Sr3Sn2O7 (space group P2_1, no. 4) / ML-DFT-HSE06 / optical dielectric constant: 3.57
LiCrSe2 (space group R3m) / ML-r2SCAN and HSE06 / optical dielectric constant: 8.2
ZnGa8Hg3Ge4N16 (space group P2_1/m, no. 11) / ML-DFT-r2SCAN / optical dielectric constant calculated with r2SCAN: 6.37
AgGeSiP3 (space group Cc, no. 9) / ML-DFT-r2SCAN / optical dielectric constant calculated with r2SCAN: 14.2
Be3AsN (space group Pm-3m, no. 221) / ML-DFT-r2SCAN / optical dielectric constant calculated with r2SCAN: 9.7
MnAsTeO6 (space group P321, no. 150) / ML-DFT-HSE06 / optical dielectric constant: 4.56
Mg2Ga2B2MoO11 (space group P1) / ML-DFT-r2SCAN / optical dielectric constant calculated with r2SCAN: 3.90
BeAl2O4 (space group P6_3, no. 173) / ML-DFT-HSE06 / optical dielectric constant: 2.70
Rb2Ga2O(AsO4)2 (space group P-1, no. 2) / ML-DFT-r2SCAN / optical dielectric constant calculated with r2SCAN: 2.63
C5H9N2O8La (space group C222_1, no. 20) / ML-r2SCAN and r2SCAN+rVV10 / optical dielectric constant: 2.56
NiSc2VO6 (space group P1, no. 1) / ML-r2SCAN+U and HSE06 / optical dielectric constant: 4.82
Na2CdGeTeS3 (space group Cm, no. 8) / ML-DFT-HSE06 / optical dielectric constant: 4.91
SnWO4 (space group I41/amd) / ML-DFT-r2SCAN / optical dielectric constant calculated with r2SCAN: 4.57
CoAsS4 (space group Cc, no. 9) / ML-HSE06, on the structure from r2SCAN+U / ε_∞ (HSE06): 7.60
Ba3BiN3 (space group P6_3/mmc, no. 194) / ML-DFT-r2SCAN / optical dielectric constant calculated with r2SCAN: 7.41
IrP3O9 (space group Cc, no. 9) / ML-DFT-r2SCAN / optical dielectric constant calculated with r2SCAN: 3.02